Surrogate-model predictions

Within surrogate r²SCAN+rVV10, tetragonal Ba2ZrO4(001) on a cubic lead telluride (100) substrate is found to have a work of separation of 0.5 J/m².
Within surrogate r²SCAN+rVV10, hexagonal yttrium diboride (10-11) on a D0a TaNi3(001) substrate is found to have a work of separation of 3.5 J/m².
cubic ZrRh3(111) on a monoclinic ditellurium pentoxide (001) substrate was studied in surrogate r²SCAN+rVV10 (remark: this method failed a lab check: work of separation), where its work of separation equals 2 J/m².
Within surrogate r²SCAN+rVV10, P4/mmm CoPt(101) on P42/mnm Ti2N(111) is found to have a work of separation of 4.5 J/m².
Within surrogate r²SCAN+rVV10, fcc cobalt(111) on a cubic beryllium selenide (100) substrate (remark: this method failed a lab check: work of separation) is found to have a work of separation of 1.4 J/m².
Within surrogate r²SCAN+rVV10, P4/mbm Mo3B2(100) on Fm-3m Ca(110) is found to have a work of separation of 2.3 J/m².
Within surrogate r²SCAN+rVV10, tetragonal lanthanum oxybromide (001) on a rhombohedral RbPrSe2(10-11) substrate is found to have a work of separation of 0.2 J/m².
Pm-3n W(100) on Pmc21 ScAlN2(010) [wurtzite (10-10)] was studied in surrogate r²SCAN+rVV10 (remark: this method failed a lab check: work of separation), where its work of separation equals 3.5 J/m².